Surrogate-model predictions

With ML-HSE06, we obtain for Ni on Si's site next to interstitial Cu in diamond cubic Si (Fd-3m) (remark: shallow levels aren't counted) a charge-state transition level (+1/0) referenced to the VBM of 0.41 eV.